HfSe2 (space group P-3m1), N on Se's site
functional: ML-HSE
remark: further charges may be stable
transition level above valence band (0/-1): 0.0 eV

BS (space group R-3m), P on S's site
functional: ML-r2SCAN+rVV10 with HSE06 band edges
remark: further charges may be stable
transition level above valence band (0/-1): 0.8 eV

aluminum oxide (Al₂O₃) (space group C2/m), Al-site C
functional: ML-r²SCAN
remark: further charges may be stable
transition level above valence band (0/-1): 4.7 eV

cobalt diphosphide (CoP₂) (space group P2₁/c), P-site Ge
functional: ML-r2SCAN with HSE06 band edges
remark: further charges may be stable
transition level above valence band (0/-1): 0.0 eV

BiLiS₂ (space group R3̄m), S-site N
functional: ML-HSE
remark: further charges may be stable
transition level above valence band (0/-1): 0.2 eV

BiInS₃ (space group Pnma), Bi-site vanadium
functional: ML-HSE
remark: further charges may be stable
transition level above valence band (0/-1): 1.5 eV

O₄WZn₂ (space group C2/c), interstitial H atom
functional: ML-HSE
remark: further charges may be stable
transition level above valence band (0/-1): 1.5 eV

YOF (space group R-3m), Mg on Y's site
functional: ML-HSE
remark: further charges may be stable
transition level above valence band (0/-1): 1.0 eV

O₆ScY₃ (space group R3̄), Sc-site Fe
functional: ML-r2SCAN with HSE06 band edges
remark: further charges may be stable
transition level above valence band (0/-1): 4.2 eV

BaN₂O₂Si₂ (space group Pbcn), Si-site In
functional: ML-HSE
remark: further charges may be stable
transition level above valence band (0/-1): 1.1 eV

La6HfO8(PO4)2 (space group C2), F on O's site
functional: ML-r2SCAN with HSE06 band edges
remark: further charges may be stable
transition level above valence band (0/-1): 5.7 eV

aluminium fluoride (AlF₃) (space group R3̄c), F-site Se
functional: ML-r2SCAN with HSE06 band edges
remark: further charges may be stable
transition level above valence band (0/-1): 6.6 eV

KUVO6 (space group P21/c), K vacancy
functional: ML-HSE
remark: further charges may be stable
transition level above valence band (0/-1): 0.7 eV

Ba₃O₅Zr (space group I4/mcm), O vacancy
functional: ML-HSE
remark: further charges may be stable
transition level above valence band (0/-1): 4.2 eV

Cs₃GeSe₇TeTl₃ (space group P1̄), Te vacancy
functional: ML-DD-RSH-CAM
remark: further charges may be stable
transition level above valence band (0/-1): 1.7 eV

In2BiO4F (space group I41md), F on In's site
functional: ML-HSE
remark: further charges may be stable
transition level above valence band (0/-1): 1.2 eV

Y2Se3 (space group Fddd), As on Se's site
functional: ML-HSE
remark: further charges may be stable
transition level above valence band (0/-1): 0.8 eV

Ag₂HgS₂Se₂Sn (space group C2), Hg vacancy
functional: ML-r2SCAN+rVV10 with HSE06 band edges
remark: further charges may be stable
transition level above valence band (0/-1): 0.2 eV

LaO₆RuSr₂ (space group C2/m), La-site Dy
functional: ML-HSE
remark: further charges may be stable; 4f levels left out
transition level above valence band (0/-1): 2.7 eV

calcium pyrotantalate (Ca₂Ta₂O₇) (space group C2/m), O-site F
functional: ML-r2SCAN with HSE06 band edges
remark: further charges may be stable
transition level above valence band (0/-1): 5.5 eV

KLaNaNbO₅ (space group P4/nmm), La-site Eu
functional: ML-r2SCAN with HSE06 band edges
remark: further charges may be stable
transition level above valence band (0/-1): 3.7 eV

zirconium dioxide (ZrO₂) (space group P2₁/c), Zr-site Ga
functional: ML-PBE0
remark: further charges may be stable
transition level above valence band (0/-1): 1.1 eV

CaAl2Te4 (space group P4/nbm), Li on Ca's site
functional: ML-r2SCAN+rVV10 with HSE06 band edges
remark: further charges may be stable
transition level above valence band (0/-1): 0.1 eV

GaSiTe (space group R3̄m), Te-site N
functional: ML-r2SCAN+rVV10 with HSE06 band edges
remark: further charges may be stable
transition level above valence band (0/-1): 0.0 eV

indium tellurate (In₂TeO₆) (space group P321), O-site N
functional: ML-HSE
remark: further charges may be stable
transition level above valence band (0/-1): 2.6 eV

Al₂MoO₆ (space group P4₂/mnm), O-site C
functional: ML-r2SCAN with HSE06 band edges
remark: further charges may be stable
transition level above valence band (0/-1): 1.8 eV

Ba₂NdO₆Ru (space group C2/m), Ru vacancy
functional: ML-HSE
remark: further charges may be stable; 4f levels left out
transition level above valence band (0/-1): 1.2 eV

magnesium oxide (MgO) (space group Fm3̄m), Mg-site Li
functional: ML-r2SCAN with HSE06 band edges
remark: further charges may be stable
transition level above valence band (0/-1): 1.1 eV

Cu₃S₄V (space group P4̄3m), S-site N
functional: ML-HSE
remark: further charges may be stable
transition level above valence band (0/-1): 0.6 eV

ordered ZnGe₀.₅Si₀.₅P₂ (space group I4̄), Ge-site Sb
functional: ML-r2SCAN with HSE06 band edges
remark: further charges may be stable
transition level above valence band (0/-1): 1.9 eV

Li2FeCrO4 (space group I-4m2), Li on Cr's site
functional: ML-r2SCAN with HSE06 band edges
remark: further charges may be stable
transition level above valence band (0/-1): 0.6 eV

6H-Ba₄O₉Ta₂ (space group P6₃/m), Ta-site Mn
functional: ML-DD-RSH-CAM
remark: further charges may be stable
transition level above valence band (0/-1): 1.9 eV